Values estimated by a neural network for real and hypothetical materials

Crystal	Symmetry	Method	Imaginary part of the dielectric constant at a wavelength of 633 nm
Pt2Ga3Al4	C2/m	ML-DFT (r2SCAN)	29.2
AgAu3Mo2	C2/m	ML-DFT (r2SCAN)	26.2
Rh4RuS	Pmmm	ML-DFT (r2SCAN)	33.5
Ru5Ni6	Immm	ML-DFT (r2SCAN)	39.0
Y2OsGaC	P4/mmm	ML-DFT (r2SCAN)	18.1
La6RuIr2Pt	R3	ML-DFT (r2SCAN)	16.7
Ba2RuCuGa6	R-3m	ML-DFT (r2SCAN)	20.2
Mo2N3	P6_3/mmc	ML-r2SCAN+rVV10	9.0
Tb4Mn3Sc16	P4/mmm	ML-DFT (r2SCAN)	15.2
Ca2Pt4SrSi3	P-4m2	ML-DFT (r2SCAN)	11.6
La6Y2Te4Se3S	R3m	ML-DFT (r2SCAN)	3.3
Ag2BiCaTe4	I-42m	ML-r2SCAN+rVV10	5.6
Ga10Ni6Pd	Cmce	ML-DFT (r2SCAN)	16.2
FePt3	Pm-3m	ML-DFT (r2SCAN)	40.3
TiVTe4	C2/m	ML-r2SCAN+rVV10	10.7
LaRh2Zn9	I4_1/amd	ML-DFT (r2SCAN)	19.8